Estimates, from a fitted model

ML-estimated volume per atom [Å³/atom]:
Cs2CuH14C4N6O8, 11.38
TeH2NCl5, 21.5
BiS8N6Cl5 (space group P21/c, no. 14), 22.1
NiSmP, 17.64
BaCoGaF7, 13.27
NaPMo2S8 (space group P21/m), 22.8
Pd2Zr, 16.81
Pt3FeSr, 18.08